Rough figures, taken from calculations and perturbed at random

[approximate HSE06] c-Si, complex of bismuth on the silicon site and a carbon atom occupying a silicon site: +1/0 thermodynamic level below the CBM = 0.4 eV
[approximate HSE06] cubic Y2O3, aluminum in place of one yttrium atom: charge transition level (0/-1) below the conduction band minimum = 0.39 eV
[approximate HSE06] θ-Al2O3, Mg on the Al sublattice and the Hf_Al substitutional defect side by side: transition level below conduction band (-1/-2) = 0.66 eV
[approximate HSE06] beta-Si3N4 (P63/m), single O interstitial next to the Si monovacancy (remark: v_Si–O_i(+2) can rearrange into a lower defect; v_Si–O_i(0) can rearrange into a lower defect; v_Si–O_i can rearrange into a lower defect): E_C − ε(+2/0) = 5.08 eV